Surrogate-model predictions (not first-principles results)

[an ML model of a dielectric-dependent hybrid with spin–orbit coupling] β-(AlxGa1−x)2O3 (x = 0.75)–β-AlxIn1−xGaO3 (x = 0.5) heterointerface grown on β-AlIn0.25Ga0.75O3(010) (remark: this method failed a lab check): ΔEc (β-Al0.5In0.5GaO3 relative to β-Al1.5Ga0.5O3) = -1.63 eV
[ML-DFT (r2SCAN)] PbGe12Si11O48 (space group P1): me* = 0.99 mₑ
[ML-r2SCAN+rVV10 with HSE06 band edges] fluorite CaF2(111)/orthorhombic CaB2O4(101) junction: ΔEv (CaF2 relative to CaB2O4) = -1.82 eV
[ML-DFT (r2SCAN)] non-crystalline Zn0.47Sn0.46In0.07O1.495 (remark: a learned potential made the glass): total dielectric constant (electronic + ionic) = 14.7